Machine-learning estimates for possibly hypothetical materials (not calculations)

| crystal | space group | method | remark | result |
|---|---|---|---|---|
| C4H16BeN11O3 | P2_12_12_1, orthorhombic | ML-HSE06 | - | estimated bandgap energy 4.6 eV |
| Ca2HfMg3Ta2O12 | Amm2, orthorhombic | ML-r2SCAN | without LO-TO splitting | top zone-centre optical mode 847 cm-1 |
| Cs2K4Pd3C6 | P31m, trigonal | ML-r2SCAN | - | r2SCAN-calculated ε_inf 4.9 |
| GaAs1−xSbx (x = 0.25)/AlxGa1−xP (x = 0.5) heterojunction on a (110) GaAs substrate | - | ML-HSE06 with spin–orbit coupling | this method failed a lab check | valence band offset (GaAs0.75Sb0.25 relative to Al0.5Ga0.5P) 1.0 eV |